Estimates, from a fitted model

ML-estimated compression modulus [GPa]
K<sub>3</sub>AlO<sub>3</sub> (No. 12) 48.8
Ta<sub>2</sub>NiAu 221
Pd<sub>2.01</sub>NbO<sub>4.75</sub>F<sub>1.25</sub>I<sub>0.43</sub> (No. 62) 80
HNb<sub>2</sub> 178
Si4Co2O 170
DyCuP<sub>2</sub> 108
PrMn<sub>4</sub>P<sub>12</sub> 133
YCr<sub>4</sub>P<sub>12</sub> 125